Rough figures, taken from calculations and perturbed at random

| Compound | Space group | System | Functional | Remark | Result |
|---|---|---|---|---|---|
| monoclinic HfO2 | P21/c | Lu on the Hf sublattice and the Ti_Hf substitutional defect side by side | approximate HSE06 | - | ε(0/-1) above the valence band maximum 0.29 eV |
| corundum (Al2O3) | - | Ga on Al's site next to interstitial H | approximate HSE06 | some electrons of Ga_Al–H_i(-2) may be the host's own | binding energy (positive if they attract) (Ga_Al(-1) + H_i(-1) → Ga_Al–H_i(-2)) 0.43 eV |